Learned estimates of DFT results for known or invented materials (not simulated directly)

* Cu3Sr on amorphous SiO2: ML-r2SCAN meta-GGA (remark: a learned potential made the glass) unrelaxed work of separation 1.90 J/m²
* La$_3$Pd gate electrode on a-HfO$_2$: ML-r2SCAN meta-GGA (remark: a learned potential made the glass) unrelaxed work of separation 3.15 J/m²
* AuSi3 on amorphous HfSiO4: ML-r2SCAN meta-GGA (remark: a learned potential made the glass) unrelaxed work of separation 1.15 J/m²
* ZrTi gate electrode on a-HfO$_2$: ML-r2SCAN meta-GGA (remark: a learned potential made the glass) unrelaxed work of separation 4.01 J/m²
* Zr$_3$Pt gate electrode on a-SiO$_2$: ML-r2SCAN meta-GGA (remark: a learned potential made the glass) unrelaxed work of separation 2.80 J/m²
* crystalline CuTc gate electrode on a-Al$_2$O$_3$: ML-r2SCAN meta-GGA (remark: a learned potential made the glass) unrelaxed work of separation 1.52 J/m²
* crystalline Ti3MoC4 on amorphous Al2O3: ML-r2SCAN meta-GGA (remark: a learned potential made the glass) unrelaxed work of separation 0.97 J/m²
* Pd3Ta on amorphous Al2O3 with 7 O/nm² between them: ML-r2SCAN meta-GGA (remark: a learned potential made the glass) unrelaxed work of separation 2.58 J/m²
* crystalline W$_3$MoN$_4$ gate electrode on a-HfSiO$_4$: ML-r2SCAN meta-GGA (remark: a learned potential made the glass) unrelaxed work of separation 0.86 J/m²
* Ta$_3$Sb gate electrode on a-HfSiO$_4$: ML-r2SCAN meta-GGA (remark: a learned potential made the glass) unrelaxed work of separation 0.56 J/m²
* largely disordered Ti$_3$Sc gate electrode on a-HfSiO$_4$: ML-r2SCAN meta-GGA (remark: a learned potential made the glass) unrelaxed work of separation 3.86 J/m²
* largely disordered Pb on amorphous SiO2: ML-r2SCAN meta-GGA (remark: a learned potential made the glass) unrelaxed work of separation 0.10 J/m²
* largely disordered WZr gate electrode on a-HfO$_2$: ML-r2SCAN meta-GGA (remark: a learned potential made the glass) unrelaxed work of separation 3.86 J/m²
* largely disordered Cd$_3$Tl gate electrode on a-HfO$_2$: ML-r2SCAN meta-GGA (remark: a learned potential made the glass) unrelaxed work of separation 0.53 J/m²
* crystalline Hf3Ti on amorphous HfSiO4 with 2 O/nm² between them: ML-r2SCAN meta-GGA (remark: a learned potential made the glass) unrelaxed work of separation 2.84 J/m²
* TiZr gate electrode on a-SiO$_2$: ML-r2SCAN meta-GGA (remark: a learned potential made the glass) unrelaxed work of separation 3.38 J/m²
* largely disordered PdZn gate electrode on a-HfO$_2$: ML-r2SCAN meta-GGA (remark: a learned potential made the glass) unrelaxed work of separation 1.21 J/m²
* crystalline Ta3MoC4 on amorphous SiO2: ML-r2SCAN meta-GGA (remark: a learned potential made the glass) unrelaxed work of separation 0.90 J/m²
* BiHf on amorphous HfSiO4: ML-r2SCAN meta-GGA (remark: a learned potential made the glass) unrelaxed work of separation 0.55 J/m²
* crystalline ZrAl gate electrode on a-ZrO$_2$, interfacial oxygen 2 nm⁻²: ML-r2SCAN meta-GGA (remark: a learned potential made the glass) unrelaxed work of separation 3.70 J/m²
* HfPb gate electrode on a-ZrO$_2$: ML-r2SCAN meta-GGA (remark: a learned potential made the glass) unrelaxed work of separation 1.78 J/m²
* crystalline Re3Ti on amorphous HfO2: ML-r2SCAN meta-GGA (remark: a learned potential made the glass) unrelaxed work of separation 3.17 J/m²
* SbTi gate electrode on a-HfO$_2$: ML-r2SCAN meta-GGA (remark: a learned potential made the glass) unrelaxed work of separation 1.41 J/m²
* Ta$_3$Os gate electrode on a-HfO$_2$: ML-r2SCAN meta-GGA (remark: a learned potential made the glass) unrelaxed work of separation 3.47 J/m²
* crystalline Hf$_3$WN$_4$ gate electrode on a-Al$_2$O$_3$, interfacial oxygen 2 nm⁻²: ML-r2SCAN meta-GGA (remark: a learned potential made the glass) unrelaxed work of separation 3.74 J/m²
* largely disordered NbY gate electrode on a-HfO$_2$, interfacial oxygen 7 nm⁻²: ML-r2SCAN meta-GGA (remark: a learned potential made the glass) unrelaxed work of separation 3.57 J/m²
* crystalline WYC$_2$ gate electrode on a-Al$_2$O$_3$: ML-r2SCAN meta-GGA (remark: a learned potential made the glass) unrelaxed work of separation 2.52 J/m²
* Au$_3$Al gate electrode on a-ZrO$_2$, interfacial oxygen 2 nm⁻²: ML-r2SCAN meta-GGA (remark: a learned potential made the glass) unrelaxed work of separation 2.93 J/m²
* crystalline Ir3Zr on amorphous HfO2 with 7 O/nm² between them: ML-r2SCAN meta-GGA (remark: a learned potential made the glass) unrelaxed work of separation 3.64 J/m²
* Ag$_3$Zr gate electrode on a-HfSiO$_4$: ML-r2SCAN meta-GGA (remark: a learned potential made the glass) unrelaxed work of separation 0.66 J/m²
* largely disordered HfRu gate electrode on a-HfSiO$_4$, interfacial oxygen 7 nm⁻²: ML-r2SCAN meta-GGA (remark: a learned potential made the glass) unrelaxed work of separation 2.70 J/m²
* crystalline VZn gate electrode on a-ZrO$_2$, interfacial oxygen 2 nm⁻²: ML-r2SCAN meta-GGA (remark: a learned potential made the glass) unrelaxed work of separation 3.16 J/m²